| crystal | space group | method | result |
|---|---|---|---|
| Mg3O20Ti9 | P1 | ML-r2SCAN+U | rigidity modulus 75 GPa |
| YNi3 on AlSb(001) | - | ML-r2SCAN | interfacial energy per unit area (γ_int) 0.07 J m-2 |
| Au2InPb(001) surface | Pmmn | an ML model of the study of adsorption in HSE06 (starting from r2SCAN's structures) | H adsorption energy (HSE06) 0.17 eV |
| Ce2Ge2In(221) surface | P4/mbm | ML-r2SCAN | vacuum work function 3.44 eV |